ZnSe (P63mc), interstitial Pd, in the growth that favours it most by ML-r2SCAN with HSE06 band edges (remark: further charges may be stable) -> defect formation energy with E_F halfway between the VBM and CBM 1.89 eV
CuHfO3(21-31) surface (#148), from the bulk band edges by ML-HSE06 -> ionization potential 7.28 eV
Pr2RuCd4 (#129) by ML-r²SCAN -> plasma energy 3.05 eV
MgBeSn2As4 (I-4), Cu on Sn's site by ML-r2SCAN+rVV10 with HSE06 band edges (remark: further charges may be stable) -> trap level E_t − E_v (0/-) 0.29 eV
Bi2Te2S (#62), Te_Bi defect, in the growth regime where the defect forms most readily by ML-r2SCAN+rVV10 with HSE06 band edges (remark: further charges may be stable) -> defect formation energy with E_F halfway between the VBM and CBM 0.48 eV
BaAgTeF (#129), Cd_Ag defect by ML-HSE06 (remark: further charges may be stable) -> trap level E_t − E_v (0/-) 2.01 eV
Sr2AsS2 (#12) by ML-r2SCAN and r2SCAN+rVV10 -> static relative permittivity 11.2
Pnnm FeAs2(010) on Fm-3m Cu(100), fit 2 by ML-r2SCAN+rVV10 (remark: this method failed a lab check) -> W_sep 2.16 J/m2
Zn(0001)/CoSi(001) interface by ML-r2SCAN+rVV10 (remark: this method failed a lab check) -> W_sep 2.02 J/m2
CaGaTeO6 (#163) by ML-r²SCAN -> plasma energy 0.87 eV
orthorhombic La4O4Se3(100) with a rhombohedral YOF(0001) overlayer by ML-r2SCAN+rVV10 (remark: this method failed a lab check) -> W_sep 0.60 J/m2
Ba3ZnNiO6 (#167), temp. 300 K by ML-r2SCAN+U -> isotopically pure lattice thermal conductivity 3.6 W/m-K
C (P63/mmc), dilute Ti solute by ML-r2SCAN+rVV10 -> heat of solution with respect to the pure elemental solute 4.46 eV
a-W-Y-Ti-O-N (cation ratio W:Y:Ti = 71:19:10, N/(N+O) = 0.16) by ML-r²SCAN (remark: a learned potential made the glass) -> low-frequency dielectric constant 14.4
Pd2Si (#62) by ML-r²SCAN (remark: without LO-TO splitting) -> maximum zone-center phonon frequency (no LO-TO splitting) 380 cm⁻¹
CuGa3Sb2Se2 (#115), Mg_Cu defect by ML-r2SCAN with HSE06 band edges (remark: further charges may be stable) -> trap level E_t − E_v (+/0) 0.61 eV
Cd3BeS4 (#215), Ga_Cd defect, in the growth regime where the defect forms most readily by ML-r2SCAN with HSE06 band edges (remark: further charges may be stable) -> defect formation energy with E_F halfway between the VBM and CBM -0.47 eV
a-Al-Si-O-N (cation ratio Al:Si = 59:41, N/(N+O) = 0.11) by an ML model of a learned potential -> mass per unit volume 2.69 g cm⁻³
KBa2ReN4 (P21), (10-1) surface, from the bulk band edges by ML-r²SCAN -> ionization potential 2.53 eV
Sc6Zn5Sn (#65) by ML-r²SCAN -> plasma energy 2.98 eV
AgFe2F8(011) surface (#53), from the bulk band edges by ML-HSE06 -> ionization potential 10.31 eV
CsAlGeS3 (#11), F_S defect by ML-r2SCAN with HSE06 band edges (remark: further charges may be stable) -> trap level E_t − E_v (+/0) 1.61 eV
Na5Er4Pb4O16F (I-4) by ML-HSE06 -> high-frequency dielectric constant 3.88
amorphous SiO2/HfO2 with an oxide layer of 75% Ga and 25% U by ML-r²SCAN (remark: a learned potential made the glass; this method failed a lab check; the HfO2 is largely crystalline) -> change in threshold voltage 0.070 V
Fr2BeH4 (Pnma) by ML-r²SCAN -> static relative permittivity 7.8
single-layer SnSe2 in contact with Ru(0001) by ML-r2SCAN+rVV10 with HSE06 band edges (remark: this method failed a lab check) -> n-type barrier height 0.31 eV
FeNb2O6 (#216) by ML-HSE06 -> high-frequency dielectric constant 5.10
amorphous Ge32Si8Se27Te33 by ML-r2SCAN with HSE06's shift (remark: a learned potential made the glass; this method failed a lab check) -> predicted Tauc band gap 0.79 eV
Sr2Os3O8 (#173) by ML-HSE06 -> predicted band gap E_g 1.68 eV
SrCaMgP2 (#36) by ML-HSE06 -> high-frequency dielectric constant 6.95
BaGeSi3O9 (#40) by ML-r²SCAN -> static relative permittivity 7.6
Sr11Bi10 (I4/mmm), Sr and Bi on each other's sites, charge: 0 by ML-r2SCAN+rVV10 -> formation energy of a close antisite pair 2.46 eV